Estimates for ideal, clean interfaces

## Fd-3m Fe3O4 (100)/Fm-3m ScSe (100) stack
ML-estimated r2SCAN+rVV10 results
interfacial work of separation: 1.77 J/m²

## R-3m PdCoO2 (0001)/F-43m Li2AgSb (110) stack
ML-estimated r2SCAN+rVV10 results
remark: this method failed a lab check: work of separation
interfacial work of separation: 3.07 J/m²

## P-3m1 Co2AlSi2 (11-20)/Fm-3m Pd (100) stack
ML-estimated r2SCAN+rVV10 results
interfacial work of separation: 4.07 J/m²

## P-3m1 La2O2S(01-11) on I4/mmm Tb2O2Te(101)
ML-estimated r2SCAN+rVV10 results
interfacial work of separation: 0.87 J/m²

## Fm-3m PbSe(111) on Fm-3m PbF2(111)
ML-estimated r2SCAN+rVV10 results
interfacial work of separation: 0.34 J/m²

## Pm-3m LaZn (110)/P4/mbm Mo3B2 (100) stack
ML-estimated r2SCAN+rVV10 results
interfacial work of separation: 3.31 J/m²

## Au (001) on top of C54-structured TiSi2 (111)
ML-estimated r2SCAN+rVV10 results
remark: this method has passed no lab check, and failed one on pairs that react
interfacial work of separation: 2.29 J/m²

## P63/mmc Mg (10-10)/Fd-3m LaRh2 (100) stack
ML-estimated r2SCAN+rVV10 results
interfacial work of separation: 2.5 J/m²

## P-3m1 Mg3Sb2 (0001)/P-1 Fe3Al2Si3 (001) stack
ML-estimated r2SCAN+rVV10 results
interfacial work of separation: 2.05 J/m²

## Sr (001) on top of corundum-structured Al2O3 (01−12)
ML-estimated r2SCAN+rVV10 results
remark: this method failed a lab check: a work of adhesion's change between two substrates
interfacial work of separation: 0.87 J/m²

## Pm-3m FeRh (110)/F-43m AlSb (110) stack
ML-estimated r2SCAN+rVV10 results
remark: this method failed a lab check: work of separation
interfacial work of separation: 2.14 J/m²

## Pnma SrRuO3 (010)/Pnma HfSi (001) stack
ML-estimated r2SCAN+rVV10 results
interfacial work of separation: 3.19 J/m²

## I4/mmm TiAl3 (001)/Fm-3m ZrC (100) stack
ML-estimated r2SCAN+rVV10 results
interfacial work of separation: 2.5 J/m²

## Im-3m V(110) on I-43m Pd16S7(110)
ML-estimated r2SCAN+rVV10 results
interfacial work of separation: 4.62 J/m²

## Fm-3m TbTe(100) on P-3m1 Sm2O2S(01-11)
ML-estimated r2SCAN+rVV10 results
remark: this method failed a lab check: work of separation
interfacial work of separation: 0.68 J/m²

## Cmcm HfTe5 (010)/Cmcm Y3Ge4 (001) stack
ML-estimated r2SCAN+rVV10 results
interfacial work of separation: 0.94 J/m²